Surrogate-model predictions

We ran ML-predicted DFT (r2SCAN) on interstitial Cr diffusion in 3C-silicon carbide (q = +3) and found that its migration barrier is 3.2 eV.
We ran estimated DFT (r2SCAN) on interstitial I diffusion in corundum alumina (q = -1) and found that its migration barrier is 1.58 eV.